Neural-network predictions:

We ran ML-r2SCAN+rVV10 shifted to the HSE06 gap on CsRbPb₂Bi₂ [Imm2] and found that its long-wavelength index of refraction is 4.3.
When NaIn(VO₄)F [C2/c] is calculated with ML-r2SCAN shifted to the HSE06 gap, the long-wavelength index of refraction is 1.8.
We ran ML-r2SCAN shifted to the HSE06 gap on Rb₂KScF₆ [P2₁/c] and found that its long-wavelength index of refraction is 1.43.
When RbNbSnO₅ [C2/c] is calculated with ML-r2SCAN shifted to the HSE06 gap, the long-wavelength index of refraction is 1.9.